Learned estimates of DFT results (not calculations).

SiO2 with a largely disordered CdHf overlayer / ML-DFT (r2SCAN) (remark: a learned potential made the glass; this method failed a lab check) / effective work function 3.66 eV